# Output of a DFT surrogate for materials that may not exist

We ran ML-r²SCAN on Fe7Co3Mo14 [#47] and found that its abs. cross section per particle volume (small sphere in water, 700–1350 nm) is 3.09 μm²/μm³.